Neural-network predictions for real and hypothetical materials

glassy Cu80Si20 by ML-r²SCAN (remark: a learned potential made the glass) => gravimetric density 7.81 g/cm3
glassy Co69Fe10Ti21 by ML-r²SCAN (remark: a learned potential made the glass) => gravimetric density 7.79 g/cm3
75.8TiO2–13Nb2O5–11.2La2O3 glass (mol%) by ML-r²SCAN+rVV10 (remark: a learned potential made the glass) => gravimetric density 4.65 g/cm3
38HfO2–38ZrO2–24SiO2 glass (mol%) by ML-r²SCAN+rVV10 (remark: a learned potential made the glass) => gravimetric density 6.20 g/cm3
Si0.46K0.39B0.08Al0.07O0.448N0.594 glass by ML-r²SCAN+rVV10 (remark: a learned potential made the glass) => gravimetric density 2.68 g/cm3
Ge31As19Te50 glass by ML-r²SCAN+rVV10 (remark: a learned potential made the glass) => gravimetric density 5.30 g/cm3
amorphous Ta61Pb39 oxide by ML-r²SCAN+rVV10 (remark: a learned potential made the glass) => gravimetric density 7.99 g/cm3
Zn0.86W0.14OxNy glass (N/(N+O) = 0.5) by ML-r²SCAN+rVV10 (remark: a learned potential made the glass) => gravimetric density 5.99 g/cm3
amorphous Si74Mg9K9Y8 oxynitride with 22% N by ML-r²SCAN+rVV10 (remark: a learned potential made the glass) => gravimetric density 2.79 g/cm3
Ga9Te71Se20 glass by ML-r²SCAN+rVV10 (remark: a learned potential made the glass) => gravimetric density 5.44 g/cm3
amorphous Ti63Ga37 oxide by ML-r²SCAN+rVV10 (remark: a learned potential made the glass) => gravimetric density 4.32 g/cm3
amorphous Mg52Y33Sr15 oxide by ML-r²SCAN+rVV10 (remark: a learned potential made the glass) => gravimetric density 4.09 g/cm3
amorphous Zn38Ga38Al24 oxide by ML-r²SCAN+rVV10 (remark: a learned potential made the glass) => gravimetric density 4.73 g/cm3
Ge54As11Te30S5 glass by ML-r²SCAN+rVV10 (remark: a learned potential made the glass) => gravimetric density 5.25 g/cm3
Si46Ge17Se37 glass by ML-r²SCAN+rVV10 (remark: a learned potential made the glass) => gravimetric density 3.63 g/cm3
83La2O3-17Y2O3 glass (mol%) by ML-r²SCAN+rVV10 (remark: a learned potential made the glass) => gravimetric density 6.02 g/cm3
63.8Y2O3–26.7Al2O3–9.5GeO2 glass (mol%) by ML-r²SCAN+rVV10 (remark: a learned potential made the glass) => gravimetric density 4.67 g/cm3
Sb12Ge7S66Te15 glass by ML-r²SCAN+rVV10 (remark: a learned potential made the glass) => gravimetric density 3.50 g/cm3
amorphous Sn62Zn23In8Ga7 oxide by ML-r²SCAN+rVV10 (remark: a learned potential made the glass) => gravimetric density 6.40 g/cm3
As43Sb30Sn27 glass by ML-r²SCAN+rVV10 (remark: a learned potential made the glass) => gravimetric density 5.97 g/cm3
Mg0.69Al0.17B0.14O0.53N0.417 glass by ML-r²SCAN+rVV10 (remark: a learned potential made the glass) => gravimetric density 2.76 g/cm3
76GeO2-24SiO2 glass (mol%) by ML-r²SCAN+rVV10 (remark: a learned potential made the glass) => gravimetric density 3.29 g/cm3
amorphous Zr48Hf31Sr21 oxynitride with 16% N by ML-r²SCAN+rVV10 (remark: a learned potential made the glass) => gravimetric density 6.44 g/cm3
Hf0.67La0.33O0.787N0.698 glass by ML-r²SCAN+rVV10 (remark: a learned potential made the glass) => gravimetric density 8.51 g/cm3
77ZrO2–14.9Ta2O5–8TiO2 glass (mol%) by ML-r²SCAN+rVV10 (remark: a learned potential made the glass) => gravimetric density 6.17 g/cm3
50.8ZrO2–36.2HfO2–13Y2O3 glass (mol%) by ML-r²SCAN+rVV10 (remark: a learned potential made the glass) => gravimetric density 6.73 g/cm3
50.6SnO2–17.6In2O3–18.8ZnO–12.9SiO2 glass (mol%) by ML-r²SCAN+rVV10 (remark: a learned potential made the glass) => gravimetric density 6.13 g/cm3
W0.76Sr0.2Hf0.04O1.416N0.763 glass by ML-r²SCAN+rVV10 (remark: a learned potential made the glass) => gravimetric density 6.93 g/cm3
amorphous Mo94Lu6 oxide by ML-r²SCAN+rVV10 (remark: a learned potential made the glass) => gravimetric density 4.79 g/cm3
52SiO2–35HfO2–13Al2O3 glass (mol%) by ML-r²SCAN+rVV10 (remark: a learned potential made the glass) => gravimetric density 4.59 g/cm3
46Nb2O5–37Ta2O5–17La2O3 glass (mol%) by ML-r²SCAN+rVV10 (remark: a learned potential made the glass) => gravimetric density 5.90 g/cm3
amorphous Co80Si14Ga6 oxide by ML-r²SCAN+rVV10 (remark: a learned potential made the glass) => gravimetric density 4.93 g/cm3